Estimated by a model fitted to DFT

TiB(001) [Pnma]/LaSeF(0001) [P6_3/mmc] interface; surrogate r2SCAN+rVV10 (remark: this method failed a lab check: work of separation); work of separation 1.26 J/m²